V5Ag6Pd3O12 [P1] by ML-r²SCAN (remark: without LO-TO splitting) => highest zone-center phonon 725 cm-1
Th8MnH20C15N2F5 [P-1] by ML-r2SCAN+rVV10 (remark: without LO-TO splitting) => highest zone-center phonon 2990 cm-1
SrPO4 [C2/m] by ML-r²SCAN (remark: without LO-TO splitting) => highest zone-center phonon 1213 cm-1
DyAgSn [P6_3mc] by ML-r²SCAN (remark: without LO-TO splitting) => highest zone-center phonon 165 cm-1
LiY6S8 [Fm-3m] by ML-r²SCAN (remark: without LO-TO splitting) => highest zone-center phonon 323 cm-1
Cs3La3Mg3CdO10 [C2/c] by ML-r2SCANh (remark: without LO-TO splitting) => highest zone-center phonon 650 cm-1
GeBrF [Pna21] by ML-r2SCAN+rVV10 (remark: without LO-TO splitting) => highest zone-center phonon 421 cm-1
Li2LuP3W2O16 [P6_222] by ML-HSE (remark: without LO-TO splitting) => highest zone-center phonon 1226 cm-1
rutile-type CuF2 [P4_2/mnm] by ML-r²SCAN (remark: without LO-TO splitting) => highest zone-center phonon 513 cm-1
TbY3Al8 [P-62m] by ML-r²SCAN (remark: without LO-TO splitting) => highest zone-center phonon 361 cm-1
Cu2HgSnTe2S2 [P-1] by ML-r2SCAN+rVV10 (remark: without LO-TO splitting) => highest zone-center phonon 309 cm-1
Be5Al4Co2Te4Se9 [Fd-3m] by ML-r2SCAN+rVV10 (remark: without LO-TO splitting) => highest zone-center phonon 540 cm-1
PoSe2 [I-4] by ML-r²SCAN (remark: without LO-TO splitting) => highest zone-center phonon 187 cm-1
BiTa3O9 [P-3m1] by ML-HSE (remark: without LO-TO splitting) => highest zone-center phonon 936 cm-1
HgBe7Te8 [Cmce] by ML-r²SCAN (remark: without LO-TO splitting) => highest zone-center phonon 545 cm-1
KGdOF2 [Pnnm] by ML-r²SCAN (remark: without LO-TO splitting) => highest zone-center phonon 588 cm-1
YZrSi [P4/nmm] by ML-r²SCAN (remark: without LO-TO splitting) => highest zone-center phonon 301 cm-1
Na2S2 [P-62m] by ML-r2SCAN+rVV10 (remark: without LO-TO splitting) => highest zone-center phonon 491 cm-1
C14 W2Co3Si by ML-r²SCAN (remark: without LO-TO splitting) => highest zone-center phonon 444 cm-1
Ra2MnCrO6 [R-3m] by ML-r2SCAN+U (remark: without LO-TO splitting) => highest zone-center phonon 716 cm-1
NbB2SbO8 [P-1] by ML-r²SCAN (remark: without LO-TO splitting) => highest zone-center phonon 1149 cm-1
La2ZnTiO6 [P21/c] by ML-r²SCAN (remark: without LO-TO splitting) => highest zone-center phonon 691 cm-1
Al6Cd7InTe15PS [I-4] by ML-r²SCAN (remark: without LO-TO splitting) => highest zone-center phonon 398 cm-1
Rb2PbS2 [P2_1/c] by ML-r²SCAN (remark: without LO-TO splitting) => highest zone-center phonon 291 cm-1